Machine-learning estimates, not calculations

| Compound | Method | Remark | Result |
|---|---|---|---|
| cubic V3Si(100) on top of orthorhombic Ca2Si(100) | ML-estimated r2SCAN+rVV10 | this method failed a lab check: work of separation | interface separation energy 1.93 J m⁻² |
| Ta-terminated ε-TaN-structured TaN(0001) with a Cd(0001) overlayer | ML-estimated r2SCAN+rVV10 | this method has passed no lab check, and failed one on pairs that react | work of interfacial separation per unit area 3.39 J m⁻² |
| orthorhombic NiSi(111) on top of orthorhombic TaNi3(010) | ML-estimated r2SCAN+rVV10 | - | interface separation energy 4.69 J m⁻² |
| P6/mmm YCu5(11-21) on C2/c Cu6Sn5(110) | ML-estimated r2SCAN+rVV10 | - | interface separation energy 2.54 J m⁻² |
| Mo-terminated MoB2(0001) with a CuPd(110) overlayer | ML-estimated r2SCAN+rVV10 | this method has passed no lab check, and failed one on pairs that react | work of interfacial separation per unit area 4.28 J m⁻² |
| orthorhombic HfGeTe4(010) on top of tetragonal CdZnTe2(100) [zincblende (110)] | ML-estimated r2SCAN+rVV10 | - | interface separation energy 0.16 J m⁻² |
| F-43m ErAuSn(110) on Fm-3m CaF2(110) | ML-estimated r2SCAN+rVV10 | - | interface separation energy 0.96 J m⁻² |
| Fd-3m YPt2(110) on Cmcm ScGe(001) | ML-estimated r2SCAN+rVV10 | - | interface separation energy 3.08 J m⁻² |
| P6/mmm YSi2(11-20) on I4/m Ti5Se4(110) | ML-estimated r2SCAN+rVV10 | - | interface separation energy 1.08 J m⁻² |
| cubic TiRe(100) on top of tetragonal SrNb4O6(001) | ML-estimated r2SCAN+rVV10 | - | interface separation energy 2.07 J m⁻² |
| orthorhombic Ni2Si(001) on top of cubic Cr(110) | ML-estimated r2SCAN+rVV10 | - | interface separation energy 4.24 J m⁻² |
| orthorhombic HfSi(001) on top of trigonal TiTe2(0001) | ML-estimated r2SCAN+rVV10 | - | interface separation energy 1.15 J m⁻² |
| Cmcm TaB(001) on Fm-3m NiSi2(111) | ML-estimated r2SCAN+rVV10 | - | interface separation energy 3.31 J m⁻² |
| P42/mnm SnO2(100) on R-3m RbHoSe2(10-14) | ML-estimated r2SCAN+rVV10 | - | interface separation energy 0.72 J m⁻² |
| hexagonal LaZn5(11-21) on top of hexagonal YSi2(11-20) | ML-estimated r2SCAN+rVV10 | - | interface separation energy 1.79 J m⁻² |
| Si-terminated La2SiO5(010) with a Sr(111) overlayer | ML-estimated r2SCAN+rVV10 | this method failed a lab check: a work of adhesion's change between two substrates | work of interfacial separation per unit area 0.79 J m⁻² |
| cubic Ta(110) on top of tetragonal CdSnAs2(110) | ML-estimated r2SCAN+rVV10 | this method failed a lab check: work of separation | interface separation energy 2.72 J m⁻² |
| orthorhombic Y4C5(010) on top of cubic PbSe(111) | ML-estimated r2SCAN+rVV10 | this method failed a lab check: work of separation | interface separation energy 1.33 J m⁻² |
| Fd-3m Ge(110) on Pnma CaTiO3(010) | ML-estimated r2SCAN+rVV10 | - | interface separation energy 0.77 J m⁻² |
| orthorhombic Bi2S3(100) on top of cubic PbTiO3(100) | ML-estimated r2SCAN+rVV10 | - | interface separation energy 0.51 J m⁻² |
| hexagonal WC(10-11) on top of hexagonal LaSeF(10-12) | ML-estimated r2SCAN+rVV10 | this method failed a lab check: work of separation | interface separation energy 2.09 J m⁻² |
| tetragonal TaRu(110) on top of tetragonal TaAs(001) | ML-estimated r2SCAN+rVV10 | - | interface separation energy 5.3 J m⁻² |
| Nb2C(01−11) with a Ce(111) overlayer | ML-estimated r2SCAN+rVV10 | this method has passed no lab check, and failed one on pairs that react | work of interfacial separation per unit area 2.96 J m⁻² |
| Fm-3m Co2MnAl(111) on P6/mmm NbAu2(10-10) | ML-estimated r2SCAN+rVV10 | - | interface separation energy 4.69 J m⁻² |
| orthorhombic TaB(001) on top of hexagonal V2AlC(10-10) | ML-estimated r2SCAN+rVV10 | - | interface separation energy 2.89 J m⁻² |
| cubic NbRh3(110) on top of orthorhombic Ti6Ge5(010) | ML-estimated r2SCAN+rVV10 | - | interface separation energy 4.97 J m⁻² |
| P4/mcc NbTe4(100) on R-3m KErS2(10-14) | ML-estimated r2SCAN+rVV10 | this method failed a lab check: work of separation | interface separation energy 0.37 J m⁻² |
| orthorhombic Ba2PdF6(100) on top of cubic TiPtGe(100) | ML-estimated r2SCAN+rVV10 | - | interface separation energy 1.85 J m⁻² |
| tetragonal Nb3B2(111) on top of orthorhombic Cu3Sn(001) | ML-estimated r2SCAN+rVV10 | - | interface separation energy 3.41 J m⁻² |
| R-3m B(10-11) on P-3m1 BaMg2Bi2(0001) | ML-estimated r2SCAN+rVV10 | - | interface separation energy 2.13 J m⁻² |
| cubic SmRh(110) on top of tetragonal AgInSe2(110) | ML-estimated r2SCAN+rVV10 | this method failed a lab check: work of separation | interface separation energy 1.68 J m⁻² |
| trigonal Ta2N(11-2-1) on top of trigonal SrMg2N2(10-11) | ML-estimated r2SCAN+rVV10 | this method failed a lab check: work of separation | interface separation energy 1.73 J m⁻² |